Estimates, from a fitted model

Columns: ML-estimated volume per atom [Å³/atom]; ML-estimated modulus of rigidity [gigapascals]; ML-estimated room-temperature thermal conductivity [W/(m K)]; ML-estimated bulk modulus [gigapascals]; ML-estimated formation enthalpy [eV/atom]
AlTa, 16.4 91 26.1 176 -0.29
K2Ge2Pb2O7, 17.5 20.9 1.53 40.9 -1.78
Bi2Ga7C2H13N5, 13.3 18.1 2.29 27.9 -0.19
RhNiSb, 14.9 55 24.3 160 -0.39
GaH5C5Br2.7Cl0.3N, 16.3 4.50 1.57 8.8 -0.25
SmHSeO5, 12.4 33.5 1.63 77 -1.98
PrP2Ru3, 15.9 85 11.3 169 -0.87
Sr4Fe6Ru4IrO23, 11.8 56 3.14 149 -1.85
Co2SbO4F, 11.3 59 4.85 148 -1.66
IrBrO5, 15.2 18.7 3.01 27.1 -0.33
SeBr2Cl2, 31 5.2 0.73 9.4 -0.33
Li2Cu2As2O7F2, 11.3 36.9 2.94 69 -1.74
SrLiPO4, 12.4 39.5 2.18 73 -3.06
CuBMnO3F, 10.8 39.7 3.35 99 -2.12
HgH4Li6S2N4 (C2/c, monoclinic), 11.9 17.5 2.12 26.8 -0.55
Ni3Sr2S2 (R-3m, rhombohedral), 19.3 33.9 3.26 69 -1.08
V4K2O11, 14.5 24.8 2.15 44.5 -2.40
Sr4AlCN5, 16.5 31.4 1.84 74 -1.00
ErRb2BrO2, 23 20.2 1.29 40.5 -2.65
Sr5Ga2CBr2N6, 19.7 26.5 1.88 59 -1.22
BAs0.75P0.25PbO5, 12.4 40.4 1.90 76 -1.94
Pr3Ni6C5, 13.1 61 12.0 145 -0.35
Sr6HgH5S2N5, 17.5 23.2 1.66 45.2 -0.94
K10N3I (P-6m2, hexagonal), 34 7.2 1.23 15.7 -0.28
RuH3Ge2Br2O2, 18.0 8.9 1.62 14.1 -0.83
LiSn2Rh, 17.3 43.0 22.2 99 -0.55
Ag0.99Na0.01Hf6Cl13, 23 17.6 1.71 37.3 -1.73
TaC2H4Br4O2, 18.1 6.8 1.35 10.9 -0.83
EuMgH3SO7, 10.2 37.2 3.15 64 -2.12
GaH3N2 (P42/mnm, tetragonal), 9.8 24.8 11.0 36.1 -0.35
Re2P2O, 14.3 84 13.2 190 -0.70
YSc4MnS8, 20 38.9 1.74 77 -2.02